Surrogate-model predictions

With surrogate HSE06, we obtain for Hf at a Mg site paired with a La atom occupying a Mg site in MgO in Fm-3m (remark: shallow levels aren't counted) a transition level above valence band (+1/0) of 6.26 eV.
Calculations on substitutional Ta on the Hf sublattice paired with an extra, interstitial Cu atom in monoclinic HfO2 in P21/c with estimated HSE06 (remark: shallow levels aren't counted) yield a (+3/+2) level measured from the valence band maximum of 2.09 eV.
With ML-predicted HSE06, we obtain for a nearest-neighbor pair of an extra, interstitial chromium atom and gallium in place of one oxygen atom in sapphire (Al2O3) (remark: shallow levels aren't counted) a (+3/+2) level measured from the valence band maximum of 2.57 eV.
With ML-estimated HSE06, we obtain for Sc occupying one Ge site in the first coordination shell of the La_Ge substitutional defect in quartz-type GeO2 (remark: shallow levels aren't counted) a +1/0 thermodynamic level (from VBM) of 1.61 eV.
With estimated HSE06, we obtain for a La-on-Ga substitution neighboring interstitial vanadium in gallium nitride (GaN) (remark: shallow levels aren't counted) a charge-state transition level (+2/+3) referenced to the VBM of 1.27 eV.
With ML-HSE06, we obtain for the nearest-neighbour configuration of an interstitial K atom and substitutional I on the O site in α-quartz SiO2 (remark: shallow levels aren't counted) a transition level above valence band (+2/0) of 4.72 eV.
With surrogate HSE06, we obtain for Se on Si's site next to interstitial Na in Si-I (remark: shallow levels aren't counted) a E(+1/0) − E_VBM of 1.06 eV.
Calculations on a vacancy on the C sublattice next to substitutional Te on the C site in cubic diamond (C) with estimated HSE06 (remark: shallow levels aren't counted) yield a transition level above valence band (+1/0) of 1.87 eV.
With surrogate HSE06, we obtain for a C atom at an interstitial site paired with a Li interstitial in 4H-SiC (remark: shallow levels aren't counted) a transition level for +2/+1 relative to the VBM of 0.75 eV.
With surrogate HSE06, we obtain for interstitial Be and an interstitial Li atom side by side in wurtzite AlN in P63mc (remark: shallow levels aren't counted) a thermodynamic charge transition level (+3/+1) from the valence band of 3.14 eV.
Calculations on a complex of K replacing a W atom and Mn replacing a W atom in 2H-WSe2 in P63/mmc with ML-estimated HSE06 (remark: shallow levels aren't counted) yield a transition level above valence band (0/-1) of 0.51 eV.